Estimates, from a fitted model

Columns: ML-estimated band gap [electron volts]; ML-estimated shear modulus [GPa]; ML-estimated nanoindentation hardness [GPa]; ML-estimated Young's modulus [GPa]; ML-estimated electronic dielectric constant
barium zirconium aluminum oxide (BaZr₀.₂Al₀.₈O₃): 5.0 52 7.8 130 3.4
Cd0.85Hg0.15Se: 1.1 15.9 0.86 44 7.0
Cu7 Ge1 I1 Te5: 0.9 20.8 2.15 55 10
Al₂Se₂.₉₈Te₀.₀₂: 3.1 20.6 3.49 53 5.2
Ga1 Li1 P2 Se6: 2.3 14.0 2.14 36 6.8
Ba6BN5: 1.5 17.5 3.05 45 5.7
tetragonal Li₁.₅₃Ag₀.₄₇CaSnS₄ (I4̄, no. 82): 2.4 18.8 2.22 48 5.1
Cd3Te4Tl2: 1.3 12.6 0.81 33 10
aluminum gallium nitride (Al₀.₈Ga₀.₂N): 5.3 124 17.1 300 4.3
Hg1 Pb1 S4 Si1: 2.4 17.0 1.46 43 7.3
barium lanthanum iron oxide (BaLaFe₃O₇): 2.3 48.1 5.3 130 4.7
strontium scandium silver sulfide (SrScAgS₃): 2.3 33.6 2.32 90 6.5
cobalt nickel titanium oxide (Co₀.₈₈Ni₀.₁₂TiO₃): 2.2 75 7.3 200 5.2
sodium lead selenide (Na₄PbSe₃): 1.9 15.2 0.85 38 5.8
In₀.₄Ga₀.₄As₀.₆P₀.₆: 1.0 34.3 4.92 90 12
Al7 P4 Sb3: 1.8 39.9 5.8 100 9